Estimates, from a fitted model

Columns: ML-estimated melting point [K]; ML-estimated characteristic Debye temperature [K]; ML-estimated volume per atom [Å³]
K$_2$Y$_6$ZnSiS$_{13}$: 1600, 300, 22.5
sodium indium fluoride (Na$_3$InF$_6$): 1200, 360, 13.57
intermetallic GdGa$_3$: 1400, 260, 19.51
intermetallic BaBiPt: 1400, 150, 30.1
Na$_5$Eu$_3$CdGeS$_{10}$: 1200, 250, 23.2
magnesium chromium germanide (Mg$_6$Cr$_{16}$Ge$_7$): 1400, 390, 14.77
potassium praseodymium bromide (K$_3$PrBr$_6$): 910, 150, 36.3
intermetallic MgPt: 2000, 300, 15.41
AgSbHO$_3$Cl: 790, 230, 14.78
sodium neodymium yttrium oxide (Na$_2$NdYO$_4$): 2100, 450, 14.51
intermetallic KMg$_3$ (I$\bar{4}$m2, tetragonal): 750, 300, 31.0
strontium gold phosphide (SrAuP): 1500, 260, 22.8
intermetallic EuYb$_3$: 1100, 120, 42.4
Rb1.63Cs0.37TeBr6: 940, 130, 35.5
intermetallic Pr$_4$Bi$_3$: 1900, 180, 31.6
praseodymium phosphide (Pr$_2$P): 1900, 260, 26.7
cesium lanthanum fluoride (Cs$_3$LaF$_6$): 1200, 170, 24.9
intermetallic Na$_2$Ca: 500, 180, 41.0
CoPCl$_5$: 440, 180, 25.5
GeBrN (R3m, rhombohedral): 830, 240, 21.8
Sn$_{0.99}$Ge$_{0.04}$Sb: 670, 200, 28.9
vanadium molybdenum oxide (V$_2$MoO$_7$) (P2$_1$/c, monoclinic): 1300, 390, 13.24
silver rubidium fluoride (Ag$_{0.2}$Rb$_{0.8}$F): 840, 210, 21.2
sodium lutetium fluoride (NaLuF$_4$): 1200, 340, 12.54
magnesium copper nitride (MgCuN): 1500, 480, 11.89
Ca$_2$NCl: 1800, 440, 19.09
intermetallic FeMn: 1600, 450, 11.99
Ca$_2$Cl$_3$I: 1000, 200, 31.8
Rb6NiPt3Cl20: 750, 150, 26.5
P4/mmm Gd4Ga16Co3: 1400, 340, 17.64
Al$_4$Sb$_3$GaO$_{15}$: 1700, 720, 9.93
platinum copper oxide (Pt$_{0.23}$Cu$_{0.77}$O): 1400, 310, 10.95